Formula; Symmetry; Functional; Coefficient of direct absorption for 589 nm light [per μm]
BiN3S4Cl4; P-1; ML-r2SCAN+rVV10 shifted to the HSE06 gap; 0.0